## Na₂BSO₄F₃ (P1̄)
ML-r²SCAN results
valence-band hole effective mass: 22.3 m_e

## SrAcCuSb2O8 (P-1)
ML-r²SCAN results
valence-band hole effective mass: 6.6 m_e

## Sc₂(C₃H₂O₆)₃·6H₂O (R32)
ML-r2SCAN+rVV10 results
valence-band hole effective mass: 6.9 m_e

## Na₂AlO(BO₃) (P2₁/c)
ML-r²SCAN results
valence-band hole effective mass: 13.2 m_e

## CdNi2H30C12Se3 (P21)
ML-r2SCAN+rVV10 results
valence-band hole effective mass: 11.0 m_e

## ordered Cs₀.₆₂₅Rb₀.₃₇₅F (R3̄m)
ML-r²SCAN results
valence-band hole effective mass: 2.44 m_e

## Sr3PbNiO6 (R-3c)
ML-r2SCAN+U results
valence-band hole effective mass: 4.8 m_e

## Ca2V6As6S13O13 (P21)
ML-r2SCAN+U results
valence-band hole effective mass: 8.9 m_e

## C5H3CdN5O2 (P21/c)
ML-r2SCAN+rVV10 results
valence-band hole effective mass: 7.3 m_e

## La₂O₂(CO₃) (Cmcm)
ML-r²SCAN results
valence-band hole effective mass: 1.95 m_e

## Pb2FeUO6 (P-3m1)
ML-r2SCAN+U results
valence-band hole effective mass: 2.57 m_e

## C₁₈H₁₈Br₈CoO₂ (P1̄)
ML-r2SCAN+rVV10 results
valence-band hole effective mass: 18.9 m_e

## BeSe (P6₃mc)
ML-r2SCAN+rVV10 results
valence-band hole effective mass: 0.69 m_e

## NaAl₄TlAg₂Cl₁₆ (P2/m)
ML-r2SCAN+rVV10 results
valence-band hole effective mass: 10.7 m_e

## FrK₃PrF₇ (Pnma)
ML-r²SCAN results
valence-band hole effective mass: 17.2 m_e

## FrSm₅SiAsS₁₁ (C2/m)
ML-r2SCAN+rVV10 results
valence-band hole effective mass: 5.4 m_e

## TlMgAsO4·6H2O (Pmn21)
ML-r2SCAN+rVV10 results
valence-band hole effective mass: 8.8 m_e

## Zn2MoTc2N6 (P21/c)
ML-r²SCAN results
valence-band hole effective mass: 0.84 m_e

## MgZnNi₂F₈ (Cmmm)
ML-r2SCAN+U results
valence-band hole effective mass: 8.4 m_e

## NaLaScAgSe4 (C2/c)
ML-r2SCAN+rVV10 results
valence-band hole effective mass: 0.68 m_e

## O₄GeTe₃ (Cc)
ML-r2SCAN+rVV10 results
valence-band hole effective mass: 0.82 m_e

## Zn₂AlNbN₄ (Pmn2₁)
an ML model of a calculation of effective masses (r2SCAN on HSE06's structure, without spin-orbit coupling) results
average effective mass of holes: 1.45 m_e

## Cs6MgS4 (P63mc)
ML-r2SCAN+rVV10 results
valence-band hole effective mass: 4.1 m_e

## C7H8BrNO (P-1)
ML-r2SCAN+rVV10 results
valence-band hole effective mass: 6.2 m_e